Machine-learning estimates, not calculations

Task: estimate the surrogate r2SCAN+rVV10 result for Pt3Sn(111) on GeO2(0001) (quartz structure) (remark: this method failed a lab check: a work of adhesion's change between two substrates).
Answer: separation work 0.5 J/m²

Q: What does surrogate r2SCAN+rVV10 give for a film of bcc K(100) on orthorhombic ZrGe<sub>2</sub>(021)?
A: The ideal work of separation (W<sub>sep</sub>) is 1.05 J/m².

Task: estimate the surrogate r2SCAN+rVV10 result for a film of Chevrel-phase Mo<sub>3</sub>Te<sub>4</sub>(10-11) on orthorhombic Ba<sub>2</sub>ZnBi<sub>2</sub>(010) (remark: this method failed a lab check: work of separation).
Answer: ideal work of separation (W<sub>sep</sub>) 0.92 J/m²

Q: What does surrogate r2SCAN+rVV10 give for a film of hexagonal Mg(10-11) on fcc Cu(100)?
A: The ideal work of separation (W<sub>sep</sub>) is 2.4 J/m².

Q: What does surrogate r2SCAN+rVV10 give for a film of tetragonal Pd<sub>4</sub>S(110) on rhombohedral LaAlO<sub>3</sub>(11-20) (remark: this method failed a lab check: work of separation)?
A: The ideal work of separation (W<sub>sep</sub>) is 1.71 J/m².

Q: What does surrogate r2SCAN+rVV10 give for a film of tetragonal Zr<sub>5</sub>Te<sub>4</sub>(110) on tetragonal Cu<sub>2</sub>HgGeS<sub>4</sub>(110) (remark: this method failed a lab check: work of separation)?
A: The ideal work of separation (W<sub>sep</sub>) is 0.72 J/m².

Task: estimate the surrogate r2SCAN+rVV10 result for a film of fcc Al(110) on orthorhombic PtSi(100).
Answer: ideal work of separation (W<sub>sep</sub>) 2.67 J/m²

Q: What does surrogate r2SCAN+rVV10 give for diamond-structured C(111) covered by Sc(0001) (remark: this method failed its lab check)?
A: The separation work is 2.95 J/m².

Task: estimate the surrogate r2SCAN+rVV10 result for a film of bcc Nb(110) on orthorhombic PtF<sub>4</sub>(010) (remark: this method failed a lab check: work of separation).
Answer: ideal work of separation (W<sub>sep</sub>) 6.15 J/m²

Q: What does surrogate r2SCAN+rVV10 give for I4/mmm Ba3In2O6(001) on P-43m Cu3TaTe4(100)?
A: The ideal work of separation (W<sub>sep</sub>) is 0.74 J/m².

Task: estimate the surrogate r2SCAN+rVV10 result for a film of tetragonal Ta<sub>5</sub>Si<sub>3</sub>(101) on fcc Au(111).
Answer: ideal work of separation (W<sub>sep</sub>) 3.2 J/m²

Task: estimate the surrogate r2SCAN+rVV10 result for a film of hexagonal Dy(10-10) on B2 YAg(110).
Answer: ideal work of separation (W<sub>sep</sub>) 1.9 J/m²

Q: What does surrogate r2SCAN+rVV10 give for R-3m Bi4Se3(0001) on Pm-3m HoHg(100)?
A: The ideal work of separation (W<sub>sep</sub>) is 2.82 J/m².

Q: What does surrogate r2SCAN+rVV10 give for a film of half-Heusler LiZnP(110) on hexagonal TlInS<sub>2</sub>(10-12)?
A: The ideal work of separation (W<sub>sep</sub>) is 0.78 J/m².

Task: estimate the surrogate r2SCAN+rVV10 result for a film of tetragonal FePt(100) on orthorhombic RuB<sub>2</sub>(001).
Answer: ideal work of separation (W<sub>sep</sub>) 3.67 J/m²

Task: estimate the surrogate r2SCAN+rVV10 result for a film of rhombohedral Ge<sub>4</sub>As<sub>2</sub>Te<sub>7</sub>(0001) on rhombohedral Bi<sub>2</sub>Se<sub>3</sub>(0001).
Answer: ideal work of separation (W<sub>sep</sub>) 0.33 J/m²